Crystal & Symmetry & Functional & Result \\
\hline
Mg$_{3}$Zr$_{6}$Mn$_{3}$CuIr$_{10}$ & P4/mmm & ML-r²SCAN & reflectance (550 nm) 51 % \\
Ba2NiZnGa2 & Ibam & ML-r²SCAN & lowest plasma frequency 1.7 eV \\
Zn$_{3}$Fe$_{3}$Cu$_{4}$Pt$_{2}$ & P2/m & ML-r²SCAN & cohesive energy with spin-orbit coupling 3.8 eV/atom \\
CrPdSn & Pnma & ML-r²SCAN & sunlight absorbed by an opaque piece 45 % \\
Sr$_{3}$Cu$_{4}$As$_{4}$ & Immm & ML-r²SCAN & absorption of a small sphere in water (400 to 700 nm) 11 μm²/μm³ \\
CaHfMo(SeO$_{4}$)$_{3}$ & P$\bar{1}$ & ML-r2SCAN+U & density 4.8 g/cm³ \\
RuInO$_{3}$ & Pna2$_{1}$ & ML-r²SCAN & vibrational free energy (50 K) 64 meV/atom \\
LiPtZn$_{3}$ & Cmcm & ML-r²SCAN & resistivity times mean free path 11 ×10⁻¹⁶ Ω m² \\